# Properties predicted by machine learning for possibly hypothetical materials (not simulated directly)

With ML-DFT-HSE06, we obtain for amorphous Hf7As11Se82 (remark: a learned potential made the glass) a predicted band gap (tail states excluded) of 2.08 eV.
Calculations on the (100) surface of YSb3O9 (space group P21/m) with ML-DFT-r2SCAN yield a VBM depth below vacuum of 7.15 eV.
Calculations on an As interstitial in Sr3Ga2As4 (space group C2/c) with ML-DFT-HSE06 (remark: further charges may be stable) yield a transition level ε(-1/0) measured from the VBM of 0.42 eV.
With ML-r2SCAN, quasi-harmonic to first order, we obtain for Mg2SiO4 (space group Pnma) a mean linear thermal expansion coefficient at 300 K from r2SCAN of 9.1 ppm/°C.
Calculations on crystalline TiWC2 on amorphous SiO2 with ML-DFT-r2SCAN (remark: a learned potential made the glass; this method failed a lab check) yield an effective workfunction Φ_eff of 4.09 eV.
Calculations on a-Al2O3 covered by largely disordered AlLu, with 7 O/nm² at the interface with ML-DFT-r2SCAN (remark: a learned potential made the glass) yield an unrelaxed work of separation of 3.14 J m⁻².
With ML-r2SCAN+rVV10, we obtain for the zircon-type CaCrO4(100)/orthorhombic PtF4(010) interface, fit 3 (remark: this method failed a lab check) an interfacial work of separation of 0.83 J m⁻².
Calculations on Pb(100)/monolayer BiOBr with ML-r2SCAN+rVV10 yield an unrelaxed work of separation W_sep of 0.27 J m⁻².
Calculations on Pd(001)/TiAl-ended antiperovskite-type Ti3AlC(111) with ML-r2SCAN+rVV10 (remark: this method failed a lab check) yield an interfacial work of separation of 5.65 J m⁻².
With ML-DFT-r2SCAN, we obtain for YBiTe3 (space group P2_1/m) (for T = 300 K) an isotopically pure lattice thermal conductivity of 1.47 W/m-K.
Calculations on Ta8Al (space group I4/mmm) with ML-DFT-PBEsol yield a modulus of elasticity in shear of 60 GPa.
Calculations on B11Te3As3Se (space group P6_3) with ML-DFT-r2SCAN yield a r2SCAN electronic dielectric constant of 8.2.
Calculations on MgHfB4 (space group P6/mmm) with ML-DFT-r2SCAN yield a plasma frequency ω_p of 4.95 eV.
Calculations on Sn at the Ga position in TiV2Ga14Ge7O40 (space group P3m1) (at the chemical potential limit most favorable to the defect) with ML-r2SCAN with HSE06 band edges (remark: further charges may be stable) yield a defect formation energy at mid-gap of 0.31 eV.
With ML-DFT-HSE06, we obtain for SrAg2S2 (space group P-3m1) a predicted band gap E_g of 1.85 eV.
With ML-r2SCAN+rVV10, we obtain for the (11-20) surface of Gd3AsSe3 (space group R3c) a VBM depth below vacuum of 4.87 eV.
With ML-DFT-HSE06, we obtain for the (101) surface of Ga2Se5 (space group I4/m) (from the bulk band edges) a VBM depth below vacuum of 6.10 eV.
Calculations on the PdSn3/O-terminated diamond(001) contact with ML-r2SCAN with HSE06 band edges (remark: this method failed a lab check) yield an n-type Schottky barrier of 3.42 eV.
With ML-DFT-r2SCAN, we obtain for Sr and Zn on each other's sites in SrZn2As2 (space group P-3m1) (charge: 0) an antisite pair formation energy (nearby sites) of 3.51 eV.
With ML-r2SCAN with HSE06 band edges, we obtain for the YSn3/β-Ga2O3(001) contact (remark: this method failed a lab check) an n-type Schottky barrier of 0.10 eV.
Calculations on the V3Si/4H-SiC(0001) contact with ML-r2SCAN with HSE06 band edges (remark: this method failed a lab check) yield an n-type Schottky barrier of 0.93 eV.
With ML-DFT-r2SCAN, we obtain for KGd(CO3)2 (space group P3m1) a bulk modulus B of 53 GPa.
With ML-DFT-r2SCAN, we obtain for a-ZrO2 covered by Zr3Sc, with 2 O/nm² at the interface (remark: a learned potential made the glass; this method failed a lab check) an effective workfunction Φ_eff of 3.57 eV.
With ML-r2SCAN+rVV10 with HSE06 band edges, we obtain for Fm-3m MgS(100) on P4/nmm BiOBr(001) a valence band lineup (film measured from the substrate) of 2.07 eV.
With ML-r2SCAN with HSE06 band edges, we obtain for Zr on Tb's site in Tb2S3 (space group Pnma) (in the growth that favours it most) (remark: further charges may be stable) a defect formation energy at mid-gap of -0.63 eV.
With ML-r2SCAN+rVV10, we obtain for the CsCl-type YbPd(110)/β-BaCu4S3(021) interface (remark: this method failed a lab check) an interfacial work of separation of 1.82 J m⁻².
Calculations on Al at the Sn position in SrCaSn (space group Pnma) with ML-DFT-HSE06 (remark: further charges may be stable) yield a transition level ε(-1/0) measured from the VBM of 0.33 eV.
With ML-r2SCAN+rVV10, we obtain for amorphous Ge75B25 oxynitride with 14% N (remark: a learned potential made the glass) an elastic modulus (E) of 51.8 GPa.
Calculations on amorphous La0.51Ti0.29Al0.2O1.645 with ML-r2SCAN with HSE06's shift (remark: a learned potential made the glass; this method failed a lab check) yield a predicted Tauc gap of 4.72 eV.
Calculations on ZrSiSe/monolayer GaTe with ML-r2SCAN+rVV10 with HSE06 band edges (remark: this method failed a lab check) yield an n-type Schottky barrier of 1.33 eV.
With ML-DFT-r2SCAN, we obtain for the (11-21) surface of CaB2 (space group P6/mmm) an adsorption energy of NH3 calculated with the r²SCAN functional of -1.11 eV.
With ML-DFT-r2SCAN, we obtain for Ag4CdGe2S7 (space group Cc) (remark: without LO-TO splitting) a highest optical phonon frequency at Γ of 411 cm-1.